Output of a DFT surrogate for known or invented materials (not simulated directly)

Cu8V7MgO32 (No. 8) / ML-r2SCAN+U+rVV10 / bulk modulus B: 92 GPa
Mn5Al2Si3 (No. 8) / ML-DFT (r2SCAN) / E_form: -0.25 eV/atom